# A fitted model's guesses for possibly hypothetical materials

compound	symmetry	functional	remark	result
a-Si<sub>0.58</sub>Al<sub>0.27</sub>B<sub>0.15</sub>O<sub>x</sub>N<sub>y</sub> (N/(N+O) = 0.42)	-	ML-r2SCAN+rVV10	a learned potential made the glass	density 2.7 g/cm³
KNaCa<sub>2</sub>In<sub>5</sub>Bi<sub>2</sub>	I4/mmm	ML-r²SCAN	-	bulk modulus 29 GPa
a-Ca<sub>0.54</sub>La<sub>0.46</sub>O<sub>1.23</sub>	-	ML-r2SCAN+rVV10	a learned potential made the glass	Young's modulus 69 GPa
a-Be<sub>2</sub>Ga<sub>2</sub>O<sub>5</sub> gate dielectric on ML tungsten disulfide	-	ML-r2SCAN with hybrid band edges	a learned potential made the glass; this method failed a lab check	electron barrier 1.1 eV